Throughout this document, values are a machine-learned model's estimates of what the named functional would produce, not calculations or measurements. Some random noise has been added.

Using surrogate r2SCAN, we find that the segregation energy (negative when the best interface site is more stable than a site inside the semiconductor) for the Ti interstitial at the interface that Si(001) forms with amorphous HfO2 (remark: an idealized interface; a learned potential made the glass) is about -0.7 eV.
If surrogate r2SCAN is used for substitutional Be on the Si site at the plane of contact between Cr (bcc) and Si(001) (remark: an idealized interface), the resulting segregation energy (negative when the best interface site is more stable than a site inside the semiconductor) is -1.9 eV.
The binding energy (cost of moving the two defects far apart, all species neutral) obtained with surrogate HSE06 for an interstitial Ti atom paired with a single O atom replacing Si at nearest-neighbour distance in Si (Fd-3m) is 2.3 eV.
Within surrogate HSE06, the neutral binding energy (referenced to the two isolated neutral defects, positive if pairing is favoured) for a single W adatom as a nearest neighbour of one Zn atom adsorbed on the sheet in monolayer MoS2 comes to 1.6 eV.
